Learned estimates of DFT results.

[ML-HSE06 hybrid DFT] antimony trichloride [R-3, no. 148], Sn incorporated on the Sb sublattice (remark: further charges may be stable): transition level above valence band (0/-1) = 1.43 eV
[ML-r2SCAN+rVV10] praseodymium manganese bismuth antimonide Pr9Mn3Bi5Sb10 [P-3c1, no. 165]: formation energy = -0.97 eV per atom